{"formula": "orthorhombic SrPd3", "sg": "Pmmn", "xc": "ML-r2SCAN", "intraband plasma frequency [eV]": 3.0}
{"formula": "orthorhombic VFeAl2", "sg": "Pmmm", "xc": "ML-r2SCAN", "K_0 [GPa]": 124}
{"formula": "trigonal TaNbSnB6C2", "sg": "P31m", "xc": "ML-r2SCAN", "K_0 [GPa]": 158}
{"formula": "tetragonal Ag2Mg3", "sg": "I4/mmm", "case": "(110)-oriented surface", "xc": "ML-RPBE", "surface energy γ [J m⁻²]": 0.6}
{"formula": "PdGa5 contact on ZnO(10-10)", "xc": "ML-r2SCAN", "specific interfacial energy [J m⁻²]": 0.5}
{"formula": "orthorhombic Ce2HfSO8", "sg": "Cmmm", "xc": "ML-HSE06", "electronic dielectric constant": 4.0}
{"formula": "rhombohedral K2Ga2Te3", "sg": "R32", "xc": "ML-r2SCAN+rVV10", "rigidity modulus [GPa]": 11}
{"formula": "amorphous lanthanum silicon oxynitride (La0.51Si0.49O1.425N0.213)", "xc": "ML-r2SCAN", "remark": "a learned potential made the glass", "estimated electronic gap counting tail states [eV]": 3.7}